# Surrogate-model predictions for known or invented materials (not simulated directly)

ML-r²SCAN gives LaAuAl$_2$ in Cmcm, #63 a lowest volume plasmon energy E$_p$ of 13.0 eV.
ML-r²SCAN predicts that LaIrSi$_4$ in Cmcm, #63 has a lowest volume plasmon energy E$_p$ of 17.1 eV.
ML-r²SCAN gives Cu$_3$InC in Pm-3m, #221 a lowest volume plasmon energy E$_p$ of 13.2 eV.
ML-r²SCAN gives ZrAu$_5$Zn$_4$ in P4/mmm, #123 a lowest volume plasmon energy E$_p$ of 11.7 eV.
ML-r²SCAN predicts that SrCuSn$_4$ in Cmcm, #63 has a lowest volume plasmon energy E$_p$ of 12.7 eV.
ML-r²SCAN gives ScTi$_4$Ca$_5$ in P4/mmm, #123 a lowest volume plasmon energy E$_p$ of 10.3 eV.
ML-r²SCAN gives Zr6Rh5Ir in Im-3m a lowest volume plasmon energy E$_p$ of 11.6 eV.
ML-r²SCAN predicts that Ag$_4$InO$_2$ in Cmmm, #65 has a lowest volume plasmon energy E$_p$ of 4.8 eV.